Estimates for ideal, clean interfaces

In(001) (I4/mmm) with a Mo2B(001) (I4/mcm) overlayer / ML-r2SCAN+rVV10 / work of separation W_sep 2.54 J m-2
Pnma Ni2Si(001) on Fm-3m Na2Te(111) / ML-r2SCAN+rVV10 (remark: this method failed a lab check: work of separation) / work of separation W_sep 0.78 J m-2